Values estimated by a neural network (not first-principles results).

[ML-DD-RSH-CAM] monoclinic NbMg2N3 (Cc), point defect Fe_Mg (remark: further charges may be stable): trap level Et − Ev (+/0) = 1.9 eV
[ML-DFT (r2SCAN)] trigonal Hf2LiN3 (P-3m1), point defect V_N^{0}, N-rich growth conditions: E_form = 4.1 eV
[ML-r2SCAN+rVV10] Cu(100)/WSSe monolayer (Se side down) contact: energy per unit area to separate the interface into unrelaxed slabs = 0.8 J/m^2
[ML-DFT (PBEsol)] tetragonal CrAcSi (P4/nmm): bulk modulus B0 = 57 GPa